Estimates for ideal, clean interfaces

Crystal	Theory	Remark	Work of separation [J/m²]
tetragonal MgSiAs₂(110) on PbFCl-type LaSF(101)	ML-r²SCAN+rVV10	-	0.98
P63/mmc La(0001) on Fm-3m Co2FeAl(110)	ML-r²SCAN+rVV10	-	3.12
Pm-3n Mo3Si(111) on Pnnm Ti2Se(110)	ML-r²SCAN+rVV10	-	4.16
P6/mmm TiB2(0001) on Pnma FeB(001)	ML-r²SCAN+rVV10	-	5.64
Fm-3m Pt(111) on Pm-3m MgAu(110)	ML-r²SCAN+rVV10	-	3.1
rhombohedral RbSmO₂(0001) on trigonal La₂O₃(01-11)	ML-r²SCAN+rVV10	-	0.2
pyrite-type PdAs₂(111) on CrSi2-type TaGe₂(0001)	ML-r²SCAN+rVV10	-	2.53
rhombohedral KNdS₂(10-14) on cubic MgSe₂(110)	ML-r²SCAN+rVV10	-	0.6
rhombohedral NaScO₂(0001) on cubic GaP(100)	ML-r²SCAN+rVV10	-	0.75
orthorhombic Mo₂C(101) on monoclinic TaSe₃(10-1)	ML-r²SCAN+rVV10	-	1.74
La(111)/K-ended KMgF₃(001) (cubic perovskite structure)	ML-r²SCAN+rVV10	this method failed a lab check: a work of adhesion's change between two substrates	0.52
bcc Cr(100) on PbFCl-type LaSF(001)	ML-r²SCAN+rVV10	this method failed a lab check: work of separation	1.44